Learned estimates of DFT results for materials that may not exist

[ML-r2SCAN+rVV10 with HSE06 band edges] ordered Mg0.25Cd0.75S [P-43m], substitutional Li impurity at the Cd site (remark: further charges may be stable): transition level above valence band (0/-1) = 0.53 eV
[ML-r2SCAN+U+rVV10] Cs3NpBr6 [P21/c]: mean electron mass = 23.5 electron masses
[ML-r2SCAN] Lu2HfZrN4 [P6_3/mmc]: energy of formation = -1.97 eV per atom
[ML-r2SCAN with HSE06 band edges] Na on AlGaN2(0001) (remark: this method failed a lab check): electron barrier = 0.84 eV
[ML-r2SCAN] TaZnAsHS5 [P3]: electronic permittivity = 6.51
[ML-r2SCAN] La4IrIn [F-43m], In–Ir antisite pair, charge: 0: energy to exchange two nearby atoms = 1.21 eV
[ML-r2SCAN with HSE06 band edges] Li2SbNbO6 [R3], Li on Nb's site, in the growth that favours it most (remark: further charges may be stable): formation energy with Fermi level in mid gap = 3.94 eV
[ML-r2SCAN] Tl solute in Al at 550 K: free energy of segregation to grain boundaries = -0.76 eV
[ML-r2SCAN] Cs2Na2Y3BiO8 [P3m1]: hole mass = 2.86 m_e
[ML-r2SCAN+rVV10] glassy 82HfO2–18MgO (mol%) (remark: a learned potential made the glass): formation energy = -3.63 eV/atom
[ML-r2SCAN+rVV10] Ti3C2Cl2/1L-BiOCl contact: unrelaxed work of separation = 0.21 J/m²
[ML-r2SCAN+rVV10] SiAg4Hg2GeS8 (10-1) surface [P2_1]: surface energy = 0.38 J/m²
[ML-r2SCAN] gold [Fm-3m], isolated Pt solute atom: heat of solution from its element = 0.05 eV
[ML-r2SCAN] Zr2Mo2O3 [R-3m]: energy of formation = -2.18 eV per atom
[ML-r2SCAN] Ba10Sc3Pd2Rh4O28 [Pmmm]: energy of formation = -2.36 eV per atom
[ML-r2SCAN+rVV10] Rb6InTe3As5 [P21/m]: hole mass = 1.97 m_e
[ML-r2SCAN+rVV10] Ca2BeSbN [P2_1/m]: estimated band gap = 0.81 eV
[ML-r2SCAN] PrTm3S6 [P2_1/m]: bulk modulus = 81 GPa
[ML-HSE06] GaVSe2O8 [P2_1/c]: estimated band gap = 4.24 eV
[ML-DD-RSH-CAM with spin-orbit coupling] CaTiN2 [I4_1/amd]: estimated band gap = 0.79 eV
[ML-r2SCAN+rVV10] tetragonal AlGaAs2(112) [zincblende (110)]/rhombohedral BaGeF6(11-20) interface (remark: this method failed a lab check): work of separation = 0.41 J/m²
[ML-r2SCAN+rVV10 with HSE06 band edges] I41md NbP(001) on P4/nmm PrOBr(001) (remark: this method failed a lab check; 4f levels left out): electron barrier = 1.32 eV
[ML-r2SCAN+rVV10] Ir(001) on B-ended HfB2(0001) (aluminium diboride structure) (remark: this method failed a lab check): work of separation = 5.67 J/m²
[ML-r2SCAN] LaVO2 [P63/mmc], (10-12) surface: ionization potential = 2.83 eV